Compound  Symmetry  Theory  Remark  Result
Ir2Si on H-terminated diamond(111)  -  ML-r²SCAN with HSE06 band edges  this method failed a lab check  φBn 4.8 eV
Na6MnO4  P63mc  ML-r²SCAN+U  without LO-TO splitting  top zone-centre optical mode 520 cm^-1